Estimates, from a fitted model

ML-estimated highest phonon frequency [meV]
Al$_{0.05}$Ga$_{0.95}$N, 88.4
Hf$_2$Sr$_3$O$_7$, 91.6
Sn$_3$Eu$_5$Br, 20.3
Al4Co2HgWO12, 107
Cu$_{1.96}$S$_{0.75}$Se$_{0.25}$, 40.3
Br$_2$S$_3$, 57.1
V$_2$YCs$_3$O$_8$, 115
Ag$_3$Sb$_{0.6}$As$_{0.4}$ (Pmm2, #25), 19.3